Rough figures, taken from calculations and perturbed at random

Within approximate HSE, a Li–Ca defect pair (Li_i–Ca_Hf) in baddeleyite-type hafnium oxide (remark: the host may rearrange around Ca_Hf(0)) is found to have an association energy for neutral defects (positive if bound) of 3.62 eV.

Within approximate HSE, Be on Si's site next to interstitial O in 4H-SiC [P63mc] (remark: Be_Si–O_i can rearrange into a lower defect) is found to have an association energy for neutral defects (positive if bound) of 2.79 eV.

A Sn–N defect pair (Sn_Si–N_O) in alpha-quartz silica [P3221] was studied in approximate HSE (remark: the host may rearrange around N_O–Sn_Si(+3); N_O–Sn_Si(+3) may not be converged), where its association energy for p-type limit, EF = Ev (positive if bound) equals 1.11 eV.

Within approximate HSE, an Y–Al defect pair (Y_Zr–Al_Hf) in ordered Hf0.5Zr0.5O2 [Pc] (chemically ordered alloy) is found to have an association energy for EF = Ev + Eg/2 (positive if bound) of -0.12 eV.

Within approximate HSE, a Ti–Si defect pair (Ti_Zr–Si_Zr) in baddeleyite (zirconia) (remark: the host may rearrange around Si_Zr–Ti_Zr(+3); the host may rearrange around Ti_Zr(+2)) is found to have an association energy for Si_Zr^{1+} + Ti_Zr^{2+} ⇌ (Si_Zr–Ti_Zr)^{3+} (positive if bound) of 0.3 eV.